Neural-network predictions for known or invented materials.

Within ML-r2SCAN+rVV10, single-layer PdSe$_{2}$ on an Ag(110) electrode is found to have an unrelaxed W$_{sep}$ of 1.00 J/m2.
Within ML-r2SCAN+rVV10, single-layer MoTe$_{2}$ on a 1T-TaSe$_{2}$ electrode is found to have an unrelaxed W$_{sep}$ of 0.33 J/m2.
Within ML-r2SCAN+rVV10, monolayer BiOBr on In(101) is found to have an unrelaxed W$_{sep}$ of 0.31 J/m2.
monolayer BiOBr on ZrSiTe was studied in ML-r2SCAN+rVV10, where its unrelaxed W$_{sep}$ equals 0.21 J/m2.